At the ML-r2SCAN level, Sr<sub>3</sub>Rb<sub>4</sub>Hg<sub>2</sub>As<sub>4</sub> (I4/mmm) shows a ΔE<sub>f</sub> of -0.78 eV atom⁻¹.

At the ML-r2SCAN level, KIn10NiH2O18 (Cm) shows an ion-clamped dielectric constant of 4.64.

At the ML-r2SCAN level, the LaNi/a-SiO<sub>2</sub> interface (remark: a learned potential made the glass) shows an unrelaxed work of separation of 2.19 J m-2.

At the ML-r2SCAN level, PtAl2 (Fm-3m) shows a room-temperature resistivity of 6.7 μΩ·cm.

According to ML-r2SCAN, the Al<sub>3</sub>Pt/a-HfO<sub>2</sub> interface, interfacial oxygen 4.5 nm⁻² (remark: a learned potential made the glass; this method failed a lab check) has an effective work function of 3.53 eV.

At the ML-r²SCAN+rVV10 level, a-Ti<sub>4</sub>Te<sub>70</sub>Sb<sub>26</sub> (remark: a learned potential made the glass) shows a modulus of elasticity of 21.5 GPa.

According to ML-DD-RSH-CAM, a Va<sub>O</sub> center in Ba<sub>2</sub>SiO<sub>4</sub> (P2<sub>1</sub>/c) (remark: further charges may be stable) has a (−1/0) level relative to the valence band maximum of 7.25 eV.

At the ML-r²SCAN+U+rVV10 level, RbCdVBr<sub>6</sub> (C2) shows a hole mass of 8.8 mₑ.

At the ML-HSE06 level, a-As<sub>47</sub>Ge<sub>8</sub>Se<sub>19</sub>Te<sub>26</sub> (remark: a learned potential made the glass) shows an estimated E<sub>g</sub> (without band tails) of 1.64 eV.

According to ML-r²SCAN+rVV10, the (100) surface of ZnGeN2 (Pna21) has a γ<sub>surf</sub> of 2.08 J m-2.

According to ML-r2SCAN, Rh on InAlAs2(001) has an interface energy of -0.13 J m-2.

At the ML-r2SCAN level, SiO<sub>2</sub>/HfO<sub>2</sub> (amorphous, oxide dipole layer with Zr/U = 75/25) (remark: a learned potential made the glass; this method failed a lab check; the HfO2 is largely crystalline) shows a Vth change of -0.145 V.

At the ML-r²SCAN+rVV10 with HSE06 band edges level, C2/c Y2SiO5(11-1) on Pnma Sb2S3(100) shows a valence band offset (Y<sub>2</sub>SiO<sub>5</sub> relative to Sb<sub>2</sub>S<sub>3</sub>) of -2.14 eV.

At the ML-r²SCAN+D3 level, a-Ge<sub>22</sub>Sb<sub>31</sub>Se<sub>22</sub>Te<sub>25</sub> (remark: a learned potential made the glass) shows a ΔE<sub>form</sub> of -0.02 eV atom⁻¹.

According to ML-r2SCAN, Au3Ru on amorphous HfSiO4 (remark: a learned potential made the glass; this method failed a lab check) has an effective work function of 5.05 eV.

At the ML-r²SCAN+rVV10 level, orthorhombic V<sub>2</sub>MoO<sub>8</sub>(010) covered by tetragonal PtS(100) (remark: this method failed a lab check) shows a work of separation of 1.15 J m-2.

According to an ML model of a learned potential, a-Si<sub>0.85</sub>Mg<sub>0.15</sub>O<sub>1.003</sub>N<sub>0.564</sub> has a mass density ρ<sub>m</sub> of 2.64 g cm⁻³.

At the ML-r²SCAN+rVV10 with HSE06 band edges level, the tetragonal TiH<sub>2</sub>(101)/hexagonal GaN(10-10) interface (remark: this method failed a lab check) shows a Φ<sub>Bn</sub> of 0.94 eV.

According to ML-r²SCAN+rVV10, a-Si<sub>0.51</sub>Zr<sub>0.23</sub>Al<sub>0.14</sub>B<sub>0.12</sub>O<sub>0.84</sub>N<sub>0.687</sub> (remark: a learned potential made the glass) has a per-atom formation energy of -2.19 eV atom⁻¹.

At the ML-r2SCAN level, PrLa<sub>3</sub>Se<sub>6</sub> (P2<sub>1</sub>/m) shows an ion-clamped dielectric constant of 7.13.

At the ML-r2SCAN level, Cu<sub>6</sub>ZnGa<sub>3</sub> (P2<sub>1</sub>/m) shows a shear modulus μ of 43.2 GPa.

According to ML-r2SCAN, Zn<sub>2</sub>Al<sub>2</sub>S<sub>5</sub> (C2) has an electron effective mass of 0.32 mₑ.

According to ML-HSE06+SOC, GaAs/In0.8125Ga0.1875As on InAs(001) (remark: this method failed a lab check) has a conduction band offset (In<sub>0.8125</sub>Ga<sub>0.1875</sub>As relative to GaAs) of -0.19 eV.

According to ML-r2SCAN, HoTa<sub>2</sub>Mo<sub>3</sub>N<sub>6</sub> (C2/m) has a bulk modulus of 299 GPa.